compound, space group, functional, remark, result
Zn2NiAgMo2Pt2, "Pmm2, #25", ML-r2SCAN, -, colour CIELAB (L*) 82
YPdAu, P-6m2, ML-r2SCAN, -, highest plasma frequency 5.1 eV
glassy Hf0.78Ti0.13Al0.09O1.955, -, ML-r²SCAN+rVV10, a learned potential made the glass, mean coordination of the cations 6.2
Sc8GaPd6Pt, "R-3m, #166", ML-r2SCAN, -, elastic constant (C13) 90 GPa
CoPdZn5, "P4/mmm, #123", ML-r2SCAN, -, elastic constant (C12) 69 GPa
film of RuAl(110) (Pm-3m) on IrO2(110) (P42/mnm), -, ML-r²SCAN+rVV10, -, contact potential -1.2 eV
Cu3TaIr4, "P-421m, #113", ML-r2SCAN, -, transverse sound speed 2.5 km/s
La4MnZn8, "Pmm2, #25", ML-r2SCAN, -, states at Fermi level with spin-orbit coupling 0.7 per eV per atom